Estimates, from a fitted model

Columns: ML-estimated volume modulus [GPa]; ML-estimated mean atomic volume [Å³]; ML-estimated Debye temperature [K]
GdN4 (P4/mbm) is 76 13.10 338
ZrZnO3 is 176 11.49 503
CaMg₂AgF₇ is 79 12.54 426
Cr₃Te₃.₇₆O₀.₂₄ is 43.7 23.1 201
Na₃Ca₂TaAs₄ is 33.6 25.8 232
NdMgTi2Fe2Sn is 92 18.46 316
Sc₅Sb₄Te is 63 25.1 280
MgN₂ is 86 11.36 573
SrNbSeO5F is 59 14.69 333
hexagonal Si₂AsN (P6₃/mmc) is 43.9 17.32 373
GeBrO is 17.3 23.0 185
MnPS₀.₆Se₂.₄ is 33.1 23.1 201
monoclinic AlCu₂N₂Cl (P2₁/m) is 70 14.19 332
Ni₂InC is 150 11.95 316
MgFeO₃ is 162 9.83 618
Ca₃C₅N₂O₁₀ is 57 11.71 420